Values estimated by a neural network (not calculations).

[ML-hybrid DFT (HSE06)] ScBr3 in R-3c: predicted E_gap = 3.7 eV